Estimates for ideal, clean interfaces

We ran ML-predicted r2SCAN+rVV10 on the TaSe3 (001)/CoAl (110) interface and found that its work of separation W_sep is 1.63 J/m2.
When Immm LiC(101) on P-3m1 MgBr2(0001) is calculated with ML-predicted r2SCAN+rVV10, the work of separation W_sep is 0.24 J/m2.
When Pm-3m ScAl3(100) on Fm-3m SrSe(100) is calculated with ML-predicted r2SCAN+rVV10 (remark: this method failed a lab check: work of separation), the work of separation W_sep is 0.5 J/m2.
When the Pr2O2Te (101)/CuBr (111)A interface is calculated with ML-predicted r2SCAN+rVV10, the work of separation W_sep is 0.73 J/m2.
We ran ML-predicted r2SCAN+rVV10 on the Ag2BaS2 (0001)/GaP (110) interface and found that its work of separation W_sep is 0.69 J/m2.
When the ZnF2 (110)/Cu2GeSe3 (010) interface is calculated with ML-predicted r2SCAN+rVV10, the work of separation W_sep is 0.31 J/m2.
When the NaCl (100)/SrHCl (001) interface is calculated with ML-predicted r2SCAN+rVV10, the work of separation W_sep is 0.55 J/m2.
We ran ML-predicted r2SCAN+rVV10 on Fm-3m Ag(111) on P63/m Nb3Se4(10-10) and found that its work of separation W_sep is 1.23 J/m2.